Values estimated by a neural network (not first-principles results).

When Bi2Se2Te (space group R-3m) is calculated with ML-r²SCAN and r²SCAN+rVV10, the electronic permittivity is 19.1.
When RaLi2GeS4 (space group I222) is calculated with ML-DFT-r2SCAN, the estimated band gap is 2.72 eV.
When Ca(111) on Li2O(110) (antifluorite structure) is calculated with ML-r²SCAN+rVV10 with HSE06 band edges, the electron barrier is 2.26 eV.
We ran ML-r²SCAN+rVV10 with HSE06 band edges on a film of Rh(001) on LiYF4(112) and found that its electron barrier is 4.52 eV.
We ran ML-r²SCAN+rVV10 on Mo(110) on BaO-ended BaZrO3(001) (cubic perovskite structure) (remark: this method failed a lab check) and found that its work of separation is 0.93 J/m².
When Co69Ni21Mo10 metallic glass (at.%) is calculated with ML-DFT-r2SCAN (remark: a learned potential made the glass; the modulus is about 15% above a fully relaxed glass's), the Young's modulus is 159 GPa.
When Co3O4F2 (space group Pmn21) is calculated with ML-PBEsol+U, the electronic permittivity is 13.5.
We ran ML-DFT-r2SCAN on KRbCuNiF6 (space group C2) (at 300 K) and found that its isotopically pure lattice thermal conductivity is 1.48 W/(m K).
When a ThTe(110)/Sc2C(0001) junction is calculated with ML-r²SCAN+rVV10 (remark: this method failed a lab check), the work of separation is 1.87 J/m².
When an YS/GaN(10-10) Schottky contact is calculated with ML-DFT-r2SCAN, the interface energy is 0.37 J/m².
When a hexagonal NbN(10-10)/TlInSe2(100) junction, coincidence cell 2 is calculated with ML-r²SCAN+rVV10 (remark: this method failed a lab check), the work of separation is 0.31 J/m².
When Ca3Ta2Sn3 (space group P63/mcm) is calculated with ML-DFT-r2SCAN, the estimated band gap is 0.00 eV.
When a (10-2)-oriented surface of C11H11ClO3 (space group P21) (from the bulk band edges) is calculated with ML-DFT-HSE06, the ionization energy is 6.22 eV.
We ran ML-DFT-r2SCAN on a-(In2O3)0.49(Nb2O5)0.35(Ga2O3)0.16 (remark: a learned potential made the glass) and found that its static dielectric constant is 17.8.
When the monoclinic BiVO4(11-1)/CaCrO4(110) interface is calculated with ML-r²SCAN+rVV10 with HSE06 band edges, the valence offset (film less substrate) is 1.51 eV.
When TaBe2Ni13Ge14Au4 (space group P4/mmm) is calculated with ML-DFT-r2SCAN, the phonon-limited resistivity at 300 K is 28.6 μΩ cm.